Surrogate-model predictions

With ML-DFT-HSE06, we obtain for W replacing Al complexed with W replacing Al in sapphire (Al$_{2}$O$_{3}$) a complex binding energy (> 0 is attractive) for (W$_\text{Al}$-W$_\text{Al}$)′′ formed from W$_\text{Al}$′ + W$_\text{Al}$′ of 1.41 eV. Calculations on vanadium in an interstitial position complexed with Sn replacing Hf in monoclinic HfO$_{2}$ (space group No. 14) with ML-estimated DFT-HSE06 yield a complex binding energy (> 0 is attractive) for (Sn$_\text{Hf}$-vanadium$_\text{i}$)$^{•}$ formed from Sn$_\text{Hf}^{×}$ + vanadium$_\text{i}^{•}$ of 0.4 eV. Calculations on Y replacing Ga complexed with Li replacing Ga in wurtzite GaN (space group No. 186) with estimated DFT-HSE06 yield a complex binding energy (> 0 is attractive) for (Li$_\text{Ga}$-Y$_\text{Ga}$)′ formed from Li$_\text{Ga}$′ + Y$_\text{Ga}^{×}$ of 0.24 eV. With ML-estimated DFT-HSE06, we obtain for Hf migration by the interstitial mechanism in TiO2 (space group P42/mnm) (rutile, charge +2) a migration barrier of 1.89 eV.